ML-r2SCAN+rVV10 predicts that the (01-12) surface of BeIn2Se4 in P-3m1 has an ionization energy of 5.55 eV.

ML-r2SCAN+rVV10 with HSE06 band edges gives monolayer MoSSe (Se side down) on NbSe2 (remark: this method failed a lab check) an electron barrier of 1.73 eV.

ML-r2SCAN+U gives triclinic Na3Ni3Mo4As3O22 in P-1, #2 (remark: without LO-TO splitting) a highest zone-center phonon frequency of 943 cm-1.

ML-r2SCAN+U predicts that monoclinic Tl2NiCl2F2 in C2/m, #12 has a formation energy of -1.57 eV/atom.

ML-HSE06 predicts that olivine-type sodium lutetium germanate has a static dielectric constant of 8.5.

ML-r2SCAN gives zirconium in rhodium at 600 K a free energy of segregation to grain boundaries of -0.56 eV.

an ML model of a learned potential predicts that amorphous Al62Sb33Y5 oxide has a density of 3.85 g/cm³.

ML-r2SCAN gives a-SiO2/a-HfO2 (oxide layer: 75% Ga + 25% Ti) (remark: a learned potential made the glass; this method failed a lab check; the HfO2 is largely crystalline) a threshold shift of 0.108 V.

ML-HSE06 predicts that trigonal Li2GeCl6 in P-3m1, #164 has an estimated band gap of 3.81 eV.

an ML model of a dielectric-dependent hybrid+SOC predicts that an YScO3/BiSc0.5Lu0.5O3 heterostructure, strained to SrTiO3 (001) (remark: this method failed a lab check) has an electron barrier from the first layer into the second of -2.34 eV.

ML-r2SCAN predicts that the S_Rh–Rh_S double antisite in tetragonal Rh5S4 in I4/m, #87 (charge: 0) has an energy to exchange two nearby atoms of 3.71 eV.

ML-r2SCAN with HSE06 band edges predicts that Ru2B3/6H-SiC(0001) (remark: this method failed a lab check) has an electron barrier of 1.10 eV.

ML-HSE06+SOC gives a CdSe/InAs heterostructure, strained to CdTe (001) (remark: this method failed a lab check) an electron barrier from the first layer into the second of -0.48 eV.

ML-r2SCAN predicts that non-crystalline Co0.46W0.12B0.42 (remark: a learned potential made the glass) has a formation energy of -0.02 eV/atom.

ML-r2SCAN and r2SCAN+rVV10 gives Rb2SiO3 in P321 a static dielectric constant of 6.7.

ML-r2SCAN+U gives norrishite (KLiMn2Si4O12) (remark: without LO-TO splitting) a highest zone-center phonon frequency of 1122 cm-1.

ML-r2SCAN gives monoclinic SrZr2O5 in C2/m, #12 an estimated band gap of 3.73 eV.

ML-r2SCAN+rVV10 gives Im-3m Na(110) on F-43m TaRuSb(110) (remark: this method failed a lab check) a work of separation of 1.29 J/m².

ML-r2SCAN gives orthorhombic Pd2SiB in Pmn2_1, #31 an estimated band gap of 0.00 eV.

ML-r2SCAN+rVV10 predicts that amorphous Ge17As24Sb3Te56 (remark: a learned potential made the glass) has a Young's modulus of 20.8 GPa.

ML-HSE06+SOC predicts that a Hg0.6875Cd0.3125S0.8125Se0.1875/CdS heterostructure, strained to ZnSe0.9375Te0.0625 (110) (remark: this method failed a lab check) has an electron barrier from the first layer into the second of 0.76 eV.

ML-r2SCAN predicts that a (100)-oriented surface of tetragonal Au13Zn3 in P4mm, #99 has a surface energy of 0.96 J/m2.

ML-r2SCAN gives the dilute limit of Ga doping in hexagonal hafnium (Hf) in P6_3/mmc, #194 a heat of solution from its element of -0.61 eV.

ML-r2SCAN+rVV10 predicts that a Zn(10-10) contact to SnS2 monolayer has a unrelaxed work of separation of 0.54 J/m².